Estimates, from a fitted model

Each compound, then its ML-estimated fundamental band gap [eV]
Na2CdS2: 2.85
Ga4MnS7: 3.23
cesium tetrachloroaurate (CsAuCl4): 2.43
KNd(MoO4)2: 3.89
KLaNb2Se7: 1.01
Na3Sb6S10I: 1.77
YAgTeS: 1.71
Y0.03La1.97MnNiO6 [P21/c]: 1.40
Cs2SnI1.11Br4.89: 2.28
RbInSnTe4: 1.20
Y2NiO4: 3.39
HgBrF: 2.97
Cs2Ba2(SO4)3: 7.28
Si0.026Ge0.966Sn0.0053Sb0.0027: 0.70
La2Mg(CoO3)2: 2.20
RbCd4In5Te12: 1.37
Lu2Bi4O9: 2.79
KZn4La5Te12: 1.39
K2Zn4.5Mg0.5As4: 1.13
BaScAg0.4Li0.6S3: 2.29
CaMg1.19Zn0.81N2: 2.57
Mn3V3Zn3H12N2O12: 2.97
Y2.95Ga0.05NbO7: 3.95
RuS1.9Se0.1: 1.35